Properties predicted by machine learning for materials that may not exist (not calculations)

Task: estimate the ML-r2SCAN meta-GGA result for the platinum aluminum germanide Pt₈Al₂Ge (space group No. 12).
Answer: Young's modulus 145 GPa